Every entry in this file is a machine-learned estimate of what the listed functional would return, not a calculated or measured result. Some random noise has been added.

The value we adopt for the ML-estimated r2SCAN impurity-modified work of separation of IrO₂ (110) covered first with 1.7 atoms/nm² of carbon and then with Rh (111) (remark: not checked against measurements) is about 1.90 J/m^2.
The ML-estimated r2SCAN+rVV10 number for the work of separation after relaxation of TiN (001)/polar orthorhombic hafnia-structured HfO₂ (100) with an amount of sulfur equivalent to 0.42 ML between film and substrate (remark: this method failed a lab check: a work of adhesion's change between two substrates) is 0.3 J/m^2.
With the ML-estimated r2SCAN+rVV10 functional, the impurity-modified work of separation for YVO₄ (100) covered first with 4.5e14 chromium atoms per square centimetre and then with Bi (0001) (remark: this method failed a lab check: a work of adhesion's change between two substrates) works out to 0.82 J/m^2.
ML-estimated r2SCAN puts the relaxed work of separation for an overlayer of Au (001) on rutile-structured GeO₂ (100) with 7.9 atoms/nm² of aluminum at the buried interface (remark: not checked against measurements) at about 1.63 J/m^2.
Checked the ML-estimated r2SCAN+rVV10 separation energy per unit area (after relaxation, impurity kept on the side that minimizes the energy) for Au (001) deposited over 7.9 atoms of chlorine per square nanometre on rutile-structured GeO₂ (100) (remark: this method failed a lab check: a work of adhesion's change between two substrates) and got 0.5 J/m^2.
For the In (101)/LiF (001) interface after the addition of an amount of nitrogen equivalent to 1/2 ML (remark: this method failed a lab check: a work of adhesion's change between two substrates), the ML-estimated r2SCAN+rVV10 work of adhesion (energy per area to part the interface into relaxed surfaces, leaving the impurity where the energy is lower) is 0.5 J/m^2.
Within ML-estimated r2SCAN+rVV10, the relaxed work of adhesion for a film of In (101) on BaF₂ (111) with fluorine at 9.1 atoms per nm² at the interface (remark: this method failed a lab check: a work of adhesion's change between two substrates) comes to 0.78 J/m^2.
For a layer of Au (111) on a substrate of NbN (001) with 12.2 phosphorus atoms per square nanometre sandwiched between them (remark: not checked against measurements), the impurity-modified work of separation at the ML-estimated r2SCAN level of theory is 0.4 J/m^2.
The ML-estimated r2SCAN functional places the relaxed interfacial work of separation for Pt (001) bonded to PdCoO₂ (011̄2) with carbon impurities at 1.2e15 cm⁻² in between (remark: not checked against measurements) at 1.4 J/m^2.
In the ML-estimated r2SCAN+rVV10 description of Cd (0001) on B-terminated ZrB₂ (0001) with fluorine at 11.5 atoms per nm² between them (remark: this method has passed no lab check, and failed one on pairs that react), the work of separation is 1.6 J/m^2.
For reference, the ML-estimated r2SCAN+rVV10 separation energy per unit area (after relaxation, impurity kept on the side that minimizes the energy) for Ni (001)/MgGa₂O₄ (001) with 7.9 atoms of boron per square nanometre between film and substrate (remark: this method failed a lab check: a work of adhesion's change between two substrates) is 1.8 J/m^2.
Q: What is the ML-estimated r2SCAN relaxed film-substrate work of separation for the Bi (0001)/LaB₆ (111) stack with chlorine at a coverage of 1.71 ML between the layers (remark: not checked against measurements)? A: about 0.2 J/m^2.
For a system consisting of the W (110)/ZrC (110) interface after the addition of 4.8 fluorine atoms per square nanometre (remark: this method has passed no lab check, and failed one on pairs that react), the ML-estimated r2SCAN+rVV10 relaxed work of separation (impurity left on the energetically preferred surface) is 3.42 J/m^2.
